Learned estimates of DFT results for real and hypothetical materials (not first-principles results):

[an ML model of a dielectric-dependent hybrid+SOC] junction between β-(Al0.25Ga0.75)2O3 and β-Al0.25In0.25Ga1.5O3, coherently strained to (−201)-oriented β-Al0.25Ga1.75O3 (remark: this method failed a lab check): conduction band offset (β-Al0.25In0.25Ga1.5O3 relative to β-Al0.5Ga1.5O3) = -0.26 eV
[ML-r2SCAN] Zr28Zn7CrCo5Ni7 (Amm2): formation energy from the elements = -0.24 eV atom⁻¹
[ML-r2SCAN] orthorhombic Ga4Sb2O9 (#55): hole effective mass mh* = 3.22 m0
[ML-HSE06] orthorhombic K9La3Ce6AlSe19 (#44): estimated band-gap energy = 0.73 eV
[ML-r2SCAN] BaY2Ni3 (P4/mmm), Ba and Y on each other's sites, charge: 0: energy required to interchange two atoms on nearby lattice sites = 1.33 eV
[ML-HSE06+SOC] Si0.5Ge0.5/Si0.625Ge0.375 on Ge(110) (remark: this method failed a lab check): valence band offset (Si0.5Ge0.5 relative to Si0.625Ge0.375) = 0.06 eV
[ML-r2SCAN] amorphous SiO2/HfO2 stack with an oxide layer whose cations are 50% rubidium and 50% gadolinium (remark: a learned potential made the glass; this method failed a lab check; the HfO2 is largely crystalline): ΔVth = -1.235 V
[ML-r²SCAN+rVV10] two-layer Nb3SeCl7 (remark: this method failed a lab check): separation work = 0.240 J/m²
[ML-r²SCAN+rVV10 with HSE06 band edges] hafnium oxide (100) [Pca21]/tin dioxide (101) [P42/mnm]: valence band offset (HfO2 relative to SnO2) = -0.18 eV
[ML-r²SCAN with HSE06's shift] amorphous Si88Te7Ni5 oxide (remark: a learned potential made the glass; this method failed a lab check): estimated Tauc gap = 5.36 eV
[ML-HSE06] tetragonal MgGa2SiN4 (#121), Mg-site vanadium (remark: further charges may be stable): (0/+1) donor level above the valence band = 3.27 eV
[ML-r²SCAN+rVV10] Ca2ZnP2 (Ibam): formation energy from the elements = -1.13 eV atom⁻¹
[ML-HSE06] triclinic Se7H4Ni3O5N (#1): estimated band-gap energy = 1.46 eV
[ML-r²SCAN+rVV10 with HSE06 band edges] rhodium(001)/rutile-type magnesium fluoride (101) interface: n-type SBH = 3.67 eV
[ML-r²SCAN+rVV10] nickel(111)–bismuth oxybromide monolayer interface: Wad (unrelaxed) = 0.53 J/m²
[ML-r²SCAN+rVV10] K4TlSbCl12 (I41/amd), (112) surface: surface formation energy = 0.21 J/m²
[ML-r2SCAN] hexagonal NiTiN2 (#194), neutral N-site vacancy, N-rich: defect formation enthalpy ΔHf = 0.62 eV
[ML-r²SCAN+rVV10 with HSE06 band edges] orthorhombic Rb2Zn3SiP4 (#21), H interstitial, in the growth that favours it most (remark: further charges may be stable): energy of defect formation with the Fermi level at the gap centre = 1.31 eV
[ML-r²SCAN with HSE06 band edges] HfSn contact on AlGaN2(10-10) (remark: this method failed a lab check): n-type SBH = 1.34 eV
[ML-LDA] cubic PuPd4Al (#216): incompressibility = 169 GPa
[ML-r2SCAN] monoclinic ZnSb2F8 (#12): incompressibility = 33.8 GPa
[ML-r2SCAN] EuCuP (P63/mmc): formation energy from the elements = -1.02 eV atom⁻¹
[ML-r²SCAN+rVV10] I4/mmm In(110) on I-4 ZnGa2S4(100) (remark: this method failed a lab check): interface separation energy = 0.63 J/m²
[ML-r2SCAN] rhombohedral V4RhC2 (#166), (01-12) facet: surface formation energy = 2.50 J/m²
[ML-HSE06] PaCd2Sb3O12 (Cmm2): estimated band-gap energy = 3.19 eV
[ML-r²SCAN with HSE06 band edges] NiSi2 on ZnO(0001) (remark: this method failed a lab check): n-type SBH = -0.63 eV
[ML-r2SCAN] trigonal potassium hexahydridosilicate, (0001) facet: E_vac − E_VBM = 3.35 eV
[ML-r²SCAN+rVV10] monoclinic rubidium trifluoromethanolate (#14), (110) facet: E_vac − E_VBM = 7.54 eV
[ML-r2SCAN] film of bismuth on amorphous zirconia (remark: a learned potential made the glass): W_sep (unrelaxed) = 0.17 J/m²
[ML-r2SCAN] cubic columbium carbide (#225), (100) facet: electron work function = 3.64 eV
[an ML model of a dielectric-dependent hybrid+SOC] junction between lead titanate and Sr0.5Pb0.5ZrO3, coherently strained to (001)-oriented KTaO3 (remark: this method failed a lab check): valence band offset (PbTiO3 relative to Sr0.5Pb0.5ZrO3) = 0.09 eV
[ML-r²SCAN with HSE06's shift] amorphous Ge49La30B21 oxynitride with 18% N (remark: a learned potential made the glass; this method failed a lab check): estimated Tauc gap = 4.33 eV